ML-r²SCAN+rVV10 gives C10H14NaN5O3 (P-1) a hole effective mass m_h* of 11.8 m0. ML-DFT-r2SCAN predicts that CsCF₅ (C2/c) has a hole effective mass m_h* of 24.3 m0. ML-r²SCAN+rVV10 predicts that K₃SnNb₆Cl₁₅ (C2/c) has a hole effective mass m_h* of 4.7 m0. ML-DFT-r2SCAN gives Mg₃Ga₂Ge₃P₈ (Pbam) a hole effective mass m_h* of 0.61 m0. ML-r²SCAN+U gives MgGaVO4 (Imma) a hole effective mass m_h* of 5.7 m0. ML-r²SCAN+rVV10 predicts that GdUH₂I₄ (P6̄m2) has a hole effective mass m_h* of 12.2 m0. ML-DFT-r2SCAN gives Ba₈MgZn₇S₈O₈ (Ima2) a hole effective mass m_h* of 1.41 m0. ML-r²SCAN+U gives BaAlF₆ (P1̄) a hole effective mass m_h* of 8.6 m0. ML-r²SCAN+rVV10 predicts that C₅H₁₁CuNO₇S (P2₁) has a hole effective mass m_h* of 13.1 m0. ML-r²SCAN+rVV10 predicts that ZnIn₂Se₄ (zinc indium selenide) (P4/nbm) has a hole effective mass m_h* of 0.82 m0. ML-r²SCAN+rVV10 predicts that Sr₇Si₄SnTe₈Se₈ (R3m) has a hole effective mass m_h* of 2.40 m0. ML-r²SCAN+rVV10 gives Li₃LaTe₃ (R3̄) a hole effective mass m_h* of 0.94 m0. ML-DFT-r2SCAN gives YbSrF₆ (Cc) a hole effective mass m_h* of 11.3 m0. ML-DFT-r2SCAN gives SrLaGdO₄ (I4mm) a hole effective mass m_h* of 1.92 m0. ML-r²SCAN+rVV10 gives Li₆Si₂Sn₃GeS₁₂ (Pm) a hole effective mass m_h* of 0.99 m0. ML-r²SCAN+U predicts that SrCoRhO6 (P1) has a hole effective mass m_h* of 6.8 m0. ML-r²SCAN+rVV10 predicts that Ba₄Ga₂Te₂S₅ (Cmce) has a hole effective mass m_h* of 0.92 m0. ML-DFT-r2SCAN predicts that KAg₂F₄ (C2/c) has a hole effective mass m_h* of 13.4 m0. ML-DFT-r2SCAN gives Cs₂Rb₂PtO₄ (P2₁) a hole effective mass m_h* of 19.1 m0. ML-DFT-r2SCAN gives Rb2RuTe3O12 (R-3m) a hole effective mass m_h* of 6.1 m0. ML-DFT-r2SCAN gives FrK₂InO₂ (I4/mmm) a hole effective mass m_h* of 1.58 m0. ML-r²SCAN+rVV10 predicts that C10H6O2S2 (P21/c) has a hole effective mass m_h* of 4.5 m0. ML-DFT-r2SCAN gives ordered Ba₀.₅Ca₀.₅S (R3̄m) a hole effective mass m_h* of 0.89 m0. ML-r²SCAN+rVV10 gives Cs₃TaTe₂S₂ (Fmm2) a hole effective mass m_h* of 1.26 m0.